{"compound": "Ag4In", "space_group": "P213", "method": "ML-DFT-r2SCAN", "θ_Debye [K]": 191}
{"compound": "Mg2IrAl3", "space_group": "No. 194", "method": "ML-DFT-r2SCAN", "absorption cross section per unit volume of a small sphere in water from 400 to 700 nm [μm²/μm³]": 13.1}
{"compound": "C14H14Cl2NiN2O", "space_group": "No. 4", "method": "ML-r²SCAN+rVV10 shifted to the HSE06 gap", "direct absorption edge (α = 10 μm⁻¹) [eV]": 4.37}
{"compound": "Lu2H5", "space_group": "No. 141", "method": "ML-DFT-r2SCAN", "θ_Debye [K]": 410}